# ML estimates for real and hypothetical materials

With ML-HSE, we obtain for Pb3 Te4 [No. 135] an electronic dielectric constant of 17.3.
Calculations on AgGaS₂(110) covered by La₂Zr₂O₇(110) with ML-r2SCAN+rVV10 (remark: this method failed a lab check) yield a work of interfacial separation of 0.79 J m-2.
Calculations on Cs1 S1 [No. 216] with ML-r²SCAN yield a ΔE_f of -1.06 eV atom⁻¹.
Calculations on Al₀.₅Ga₀.₅As₀.₅₆₂₅Sb₀.₄₃₇₅/In₀.₆₂₅Al₀.₁₈₇₅Ga₀.₁₈₇₅As₀.₁₈₇₅P₀.₈₁₂₅ grown on In₀.₈₁₂₅Al₀.₁₈₇₅P(001) with ML-HSE06 + SOC (remark: this method failed a lab check) yield a VBO (Al₀.₅Ga₀.₅As₀.₅₆₂₅Sb₀.₄₃₇₅ relative to In₀.₆₂₅Al₀.₁₈₇₅Ga₀.₁₈₇₅As₀.₁₈₇₅P₀.₈₁₂₅) of 0.63 eV.
Calculations on Ge1 S2 [No. 72] with ML-vdW-DF-cx yield a predicted band gap of 1.74 eV.
Calculations on the (10-10) surface of La6NiAl2 [P-62m] with ML-r²SCAN yield an E_vac − E_F of 2.71 eV.
Calculations on amorphous Al50Si24Zr14Hf12 oxynitride with 35% N with ML-r²SCAN (remark: a learned potential made the glass) yield a DC dielectric constant of 12.1.
With ML-r2SCAN with HSE06 band edges, we obtain for a molybdenum-on-boron antisite defect in B1 Mo1 O3 [No. 182] (at the allowed chemical potentials that minimize its formation energy) (remark: further charges may be stable) a defect formation energy at mid-gap of 2.57 eV.
Calculations on a (1 1 2)-oriented Ag1 Bi1 Mo2 O8 surface [No. 82] with ML-r²SCAN yield an E_vac − E_VBM of 6.90 eV.
With ML-HSE, we obtain for a titanium-for-gallium substitution in Ag2 Ga2 S3 Se1 [No. 5] (remark: further charges may be stable) a (0/1+) CTL above the VBM of 1.11 eV.
With ML-r²SCAN, we obtain for HfO₂ covered by Mn₃Lu (remark: a learned potential made the glass) an unrelaxed interfacial separation energy per unit area of 3.45 J m-2.
Calculations on amorphous La-doped SiO₂ (21 cation % La) with ML-r²SCAN (remark: a learned potential made the glass) yield a DC dielectric constant of 7.26.
With ML-r2SCAN+U, we obtain for Ba2 Cu2 O10 Pd1 Sr1 Y2 [No. 12] a shear modulus μ of 58 GPa.
Calculations on 2L-SnBr₄O₁₂ with ML-r2SCAN+rVV10 (remark: this method failed a lab check) yield an interlayer separation energy of 0.456 J m-2.
With ML-r2SCAN+U, we obtain for Ni1 O5 Sr4 [No. 83] an effective mass (holes) of 5.4 m_0.
Calculations on CuAlS₂(110) covered by triclinic HfZrO₄(110) [baddeleyite (110)], lattice match 2 with ML-r2SCAN+rVV10 (remark: this method failed a lab check) yield a work of interfacial separation of 1.57 J m-2.